Estimated by a model fitted to DFT

At the ML-predicted DFT-r2SCAN level, vacancy-assisted diffusion of substitutional Al on N sites in TaN (space group P-6m2) (WC-type) shows a migration barrier of 4.93 eV.
According to estimated DFT-r2SCAN, B migration by the interstitial mechanism in GeO2 (space group P42/mnm) (rutile, charge +1) has a migration barrier of 1.36 eV.
According to surrogate DFT-r2SCAN, Mo_i migration in Si2N2O (space group Cmc2_1) (orthorhombic, triply positive) has a migration barrier of 0.92 eV.
According to ML-DFT-r2SCAN, Au migration by the interstitial mechanism in Cu2O (space group Pn-3m) (cuprite, charge +1) has a migration barrier of 0.38 eV.
According to ML-predicted DFT-r2SCAN, In migration by the interstitial mechanism in ZnTe (space group F-43m) (zinc-blende, charge +1) has a migration barrier of 1.04 eV.
At the surrogate DFT-r2SCAN level, vacancy-assisted diffusion of substitutional Sn on C sites in SiC (space group P6_3mc) (4H, doubly negative) shows a migration barrier of 5.13 eV.
At the ML-predicted DFT-r2SCAN level, vacancy-assisted diffusion of substitutional N on O sites in ZrO2 (space group P4_2/nmc) (tetragonal, singly negative) shows a migration barrier of 2.29 eV.
At the estimated DFT-HSE06 level, Br_i migration in YF3 (space group Pnma) (orthorhombic, singly negative) shows a migration barrier of 0.78 eV.
At the ML-estimated DFT-r2SCAN level, Be migration by the vacancy mechanism in TiSi2 (space group Fddd) (C54, on Ti's site, paired with a vacancy of Ti) shows a migration barrier of 3.28 eV.
According to estimated DFT-r2SCAN, vacancy-assisted diffusion of substitutional Fe on Ti sites in TiO2 (space group I4_1/amd) (anatase, net charge -5) has a migration barrier of 1.97 eV.
According to surrogate DFT-r2SCAN, Ru_i migration in Al2O3 (space group C2/m) (θ-phase, net charge +4) has a migration barrier of 1.85 eV.
At the ML-DFT-r2SCAN level, Mg migration by the interstitial mechanism in Y2O3 (space group Ia-3) (bixbyite, charge 0) shows a migration barrier of 1.12 eV.
According to surrogate DFT-r2SCAN, Fe_i migration in SnO (space group P4/nmm) (tetragonal, triply positive) has a migration barrier of 0.79 eV.
At the ML-DFT-r2SCAN level, Ni_i migration in GaN (space group P6_3mc) (wurtzite, singly positive) shows a migration barrier of 0.79 eV.
At the ML-predicted DFT-HSE06 level, Mo migration by the interstitial mechanism in InP (space group F-43m) (zinc-blende, charge +1) shows a migration barrier of 1.2 eV.
According to estimated DFT-HSE06, Zr_i migration in Sc2O3 (space group Ia-3) (bixbyite, doubly positive) has a migration barrier of 2.23 eV.